{"compound": "LuGaO", "space_group": "C2/c, No. 15", "method": "ML-r2SCAN meta-GGA", "G-modulus [GPa]": 42}
{"compound": "film of cubic NbO (110) on hexagonal AlN (0001)A", "method": "ML-r2SCAN+rVV10 with HSE06 band edges", "remark": "this method failed a lab check", "φBn [eV]": 2.2}